Learned estimates of DFT results (not simulated directly):

Within ML-r2SCAN+U and HSE06, orthorhombic Fe₂Zn₂₅Si₇O₄₂ (No. 62) is found to have a maximum IR mode intensity of 3157 km/mol.
Within ML-r²SCAN, orthorhombic Y₂CaBa₃Sb₂O₁₂ (No. 59) is found to have a maximum IR mode intensity of 2127 km/mol.
rhombohedral CoP₃H₃C₃N₆ (No. 166) was studied in ML-r²SCAN, where its maximum IR mode intensity equals 3176 km/mol.
orthorhombic ThAg₃S₇ (No. 44) was studied in ML-r2SCAN+rVV10 and r2SCAN, where its maximum IR mode intensity equals 441 km/mol.
Within ML-r2SCAN+U and PBEsol+U, hexagonal In₂Ga₄CoO₁₀ (No. 176) is found to have a maximum IR mode intensity of 2819 km/mol.
Within ML-r2SCAN+rVV10 and r2SCAN, monoclinic Sn₂Ge₂S₃O (No. 5) is found to have a maximum IR mode intensity of 1227 km/mol.
Within ML-r2SCAN+rVV10 and r2SCAN, TlAsSe3 (P21/m) is found to have a maximum IR mode intensity of 506 km/mol.
Within ML-r2SCAN+U and HSE06, trigonal Ni₂Co₃Ca₂Sr₃Cs₂F₂₄ (No. 163) is found to have a maximum IR mode intensity of 1563 km/mol.